Formula; Symmetry; Case; Method; Remark; Result
bilayer SrBi2O4; -; -; ML-r2SCAN+rVV10; this method failed a lab check; work of adhesion (W_ad) 0.353 J/m2
melt-quenched amorphous SiO2-Na2O-Al2O3 (molar ratio 87.6:7.3:5.1); -; -; ML-r2SCAN+rVV10; a learned potential made the glass; density ρ 2.29 g/cm³
Y6Zn8Se3S7; #164; -; ML-r²SCAN; -; G 30.7 GPa
VMo2; #69; -; ML-r²SCAN; -; G 100 GPa
a-SiO2/(Ac,W)O_x/a-HfO2 (Ac:W = 75:25 in the interlayer); -; -; ML-r²SCAN; "a learned potential made the glass; this method failed a lab check; the HfO2 is largely crystalline"; gate threshold voltage shift -0.513 V
Li2Nb9CdPo3Br25; #156; at a temperature of 300 K; ML-r2SCAN+rVV10; -; κ_L (isotopically pure) 1.28 W/mK
Th7ZrTa8; #65; -; ML-r²SCAN; -; bulk resistivity at room temperature 68 uOhm cm
Rb2ZnCdF6; #124; -; ML-r²SCAN; -; G 30.0 GPa